Rough figures, taken from calculations and perturbed at random

crystal & system & theory & pairing energy for (La$_{\mathrm{Hf}}$-V$_{\mathrm{O}}$)$^{0}$ formed from La$_{\mathrm{Hf}}^{-}$ + V$_{\mathrm{O}}^{+}$ (positive if bound) [eV] \\
\hline
monoclinic hafnium dioxide & La$_{\mathrm{Hf}}$-V$_{\mathrm{O}}$ pair & approximate HSE06 & 0.67 \\